amorphous SiO2/HfO2 with an oxide layer of Be, at 3.6×10¹⁴ cations/cm² | ML-r2SCAN (remark: a learned potential made the glass; this method failed a lab check; the HfO2 is largely crystalline) | threshold shift 0.05 V
amorphous SiO2–HfO2 dielectric stack incorporating a layer of Ba–Ti–O with cation fractions of 75% Ba and 25% Ti | ML-r2SCAN (remark: a learned potential made the glass; this method failed a lab check; the HfO2 is largely crystalline) | threshold shift -1.12 V
amorphous SiO2/HfO2 with an oxide layer of 75% Sm and 25% Mo | ML-r2SCAN (remark: a learned potential made the glass; this method failed a lab check; the HfO2 is largely crystalline) | threshold shift -0.38 V
amorphous SiO2–HfO2 dielectric stack incorporating a layer of B–Ca–O with cation fractions of 50% B and 50% Ca | ML-r2SCAN (remark: a learned potential made the glass; this method failed a lab check; the HfO2 is largely crystalline) | threshold shift -0.60 V
amorphous SiO2–HfO2 dielectric stack incorporating a layer of Na–V–O with cation fractions of 50% Na and 50% V | ML-r2SCAN (remark: a learned potential made the glass; this method failed a lab check; the HfO2 is largely crystalline) | threshold shift -1.10 V
amorphous SiO2/HfO2 with an oxide layer of 50% Ba and 50% Ti | ML-r2SCAN (remark: a learned potential made the glass; this method failed a lab check; the HfO2 is largely crystalline) | threshold shift -0.78 V
a-SiO2/a-HfO2 (Tl oxide layer) | ML-r2SCAN (remark: a learned potential made the glass; this method failed a lab check; the HfO2 is largely crystalline) | threshold shift -1.16 V
amorphous SiO2–HfO2 dielectric stack incorporating a layer of Tb–Na–O with cation fractions of 75% Tb and 25% Na | ML-r2SCAN (remark: a learned potential made the glass; this method failed a lab check; the HfO2 is largely crystalline) | threshold shift -0.82 V
stack with a mixed oxide of actinium (50%) and calcium (50%) between amorphous SiO2 and amorphous HfO2 at a coverage of 10.9×10¹⁴ cations/cm² | ML-r2SCAN (remark: a learned potential made the glass; this method failed a lab check; the HfO2 is largely crystalline) | threshold shift -0.77 V
amorphous SiO2–HfO2 dielectric stack incorporating a layer of Y–Nb–O with cation fractions of 75% Y and 25% Nb | ML-r2SCAN (remark: a learned potential made the glass; this method failed a lab check; the HfO2 is largely crystalline) | threshold shift -0.28 V
amorphous SiO2–HfO2 dielectric stack incorporating a layer of U–Sr–O with cation fractions of 75% U and 25% Sr | ML-r2SCAN (remark: a learned potential made the glass; this method failed a lab check; the HfO2 is largely crystalline) | threshold shift -0.35 V
amorphous SiO2–HfO2 dielectric stack incorporating a layer of Mg–W–O with cation fractions of 75% Mg and 25% W | ML-r2SCAN (remark: a learned potential made the glass; this method failed a lab check; the HfO2 is largely crystalline) | threshold shift -0.26 V
stack with a mixed oxide of phosphorus (50%) and ytterbium (50%) between amorphous SiO2 and amorphous HfO2 at a coverage of 3.6×10¹⁴ cations/cm² | ML-r2SCAN (remark: a learned potential made the glass; this method failed a lab check; the HfO2 is largely crystalline) | threshold shift -0.23 V
amorphous SiO2/HfO2 with an oxide layer of 75% Mo and 25% Sm | ML-r2SCAN (remark: a learned potential made the glass; this method failed a lab check; the HfO2 is largely crystalline) | threshold shift -0.30 V
amorphous SiO2–HfO2 dielectric stack incorporating a layer of Tc–Zr–O with cation fractions of 50% Tc and 50% Zr | ML-r2SCAN (remark: a learned potential made the glass; this method failed a lab check; the HfO2 is largely crystalline) | threshold shift -0.20 V
amorphous SiO2–HfO2 dielectric stack incorporating a layer of Mo–Mg–O with cation fractions of 50% Mo and 50% Mg | ML-r2SCAN (remark: a learned potential made the glass; this method failed a lab check; the HfO2 is largely crystalline) | threshold shift -0.24 V